# ML estimates for known or invented materials (not calculations)

Formula & Theory & Remark & Electron barrier [eV] \\
\hline
Nb(100) contact on monoclinic BiVO4(110) & ML-r2SCAN+rVV10 with HSE06 band edges & this method failed a lab check & 0.3 \\
Co2FeAl(110) contact on Ba4As2O(001) & ML-r2SCAN+rVV10 with HSE06 band edges & this method failed a lab check & 0.1 \\
NbSe2(0001) contact on IrAs3(110) & ML-r2SCAN+rVV10 with HSE06 band edges & this method failed a lab check & 0.9 \\
P6/mmm YSi2(10-11) on Immm K2PtS2(011) & ML-r2SCAN+rVV10 with HSE06 band edges & this method failed a lab check & 0.9 \\
NbIr3(111) contact on BaSnO3(110), lattice match 3 & ML-r2SCAN+rVV10 with HSE06 band edges & this method failed a lab check & -0.4 \\
Nb3B4(101) contact on Rb2SnCl6(100) & ML-r2SCAN+rVV10 with HSE06 band edges & this method failed a lab check & 0.4 \\
Nb3Pt(100) contact on NaCl(100) & ML-r2SCAN+rVV10 with HSE06 band edges & this method failed a lab check & 1.9 \\
P4/mmm TiAl(101) on P-3m1 MgI2(0001) & ML-r2SCAN+rVV10 with HSE06 band edges & this method failed a lab check & 1.0 \\
Zr5Ge3(10-10) contact on AlInP2(100) [zincblende (110)] & ML-r2SCAN+rVV10 with HSE06 band edges & this method failed a lab check & 1.0 \\
NbB2(10-11) contact on Cu2ZnSnSe4(100) & ML-r2SCAN+rVV10 with HSE06 band edges & this method failed a lab check & 0.2 \\
tetragonal MoO2(001) contact on Ge2Sb2Te5(0001) & ML-r2SCAN+rVV10 with HSE06 band edges & this method failed a lab check & -0.1 \\
Sb(0001) contact on KNbO3(100) & ML-r2SCAN+rVV10 with HSE06 band edges & this method failed a lab check & 1.1 \\